Crystal & Functional & Valence offset (film less substrate) [eV] \\
\hline
cubic BaSnO3(110)/monoclinic Lu2SiO5(10-1) junction & ML-r²SCAN+rVV10 with HSE06 band edges & 0.0 \\
tetragonal BaWO4(001)/wurtz-stannite Cu2CdSiS4(010) junction & ML-r²SCAN+rVV10 with HSE06 band edges & -2.6 \\
cubic MgTe2(100)/tetragonal BaTe2(112) junction & ML-r²SCAN+rVV10 with HSE06 band edges & -0.6 \\
orthorhombic BiF3(101)/orthorhombic Ag2GeS3(100) junction & ML-r²SCAN+rVV10 with HSE06 band edges & -3.1 \\
monoclinic As2S3(010)/orthorhombic Ta3N5(001) junction & ML-r²SCAN+rVV10 with HSE06 band edges & -0.9 \\
I41/amd HfSiO4(101) on C2/c Nb2O5(100) & ML-r²SCAN+rVV10 with HSE06 band edges & 0.4 \\
cubic PbSe(100)/cubic BAs(110) junction & ML-r²SCAN+rVV10 with HSE06 band edges & 0.1 \\
tetragonal CuAlSe2(101)/tetragonal Li2CN2(213) junction & ML-r²SCAN+rVV10 with HSE06 band edges & 1.3 \\
orthorhombic CaSO4(100)/L-Mg2NF(101) junction & ML-r²SCAN+rVV10 with HSE06 band edges & -3.8 \\
cuprite Cu2O(110)/Sr3Ge2O7(100) (Cmcm) junction, lattice match 2 & ML-r²SCAN+rVV10 with HSE06 band edges & 2.1 \\
tetragonal AlGaAs2(100) [zincblende (110)]/cubic Si(100) junction, lattice match 4 & ML-r²SCAN+rVV10 with HSE06 band edges & -0.3 \\
Fdd2 Sr3As4(110) on I41/a BaMoO4(001) & ML-r²SCAN+rVV10 with HSE06 band edges & 4.2 \\
tetragonal LiOH(001)/hexagonal MoSe2(0001) junction & ML-r²SCAN+rVV10 with HSE06 band edges & -1.0 \\
orthorhombic SrCaGe(100)/trigonal Si3N4(10-10) junction & ML-r²SCAN+rVV10 with HSE06 band edges & 2.6 \\
orthorhombic Cd2GeAs4(001)/trigonal SrMg2N2(0001) junction & ML-r²SCAN+rVV10 with HSE06 band edges & 0.3 \\
I-42m Cu2HgGeS4(001) on P42/nmc HfO2(001) & ML-r²SCAN+rVV10 with HSE06 band edges & 3.9 \\
orthorhombic BaCO3(001)/monoclinic ZrS3(001) junction & ML-r²SCAN+rVV10 with HSE06 band edges & 0.7 \\
fluorite CaF2(111)/cubic ScAuSn(110) junction & ML-r²SCAN+rVV10 with HSE06 band edges & -6.7 \\
tetragonal CuInS2(110)/trigonal MgCl2(0001) junction & ML-r²SCAN+rVV10 with HSE06 band edges & 3.4 \\
rock-salt MgO(100)/rhombohedral Al4C3(0001) junction & ML-r²SCAN+rVV10 with HSE06 band edges & -2.8 \\
rock-salt KI(100)/tetragonal HfO2(100) junction & ML-r²SCAN+rVV10 with HSE06 band edges & 1.1 \\
monoclinic BiO2(111)/rhombohedral CaGa2As2(10-14) junction & ML-r²SCAN+rVV10 with HSE06 band edges & -2.6 \\
orthorhombic GeSe(001)/tetragonal ZrO2(100) junction & ML-r²SCAN+rVV10 with HSE06 band edges & 3.2 \\
trigonal MgCl2(0001)/tetragonal BiOI(001) junction & ML-r²SCAN+rVV10 with HSE06 band edges & -2.0 \\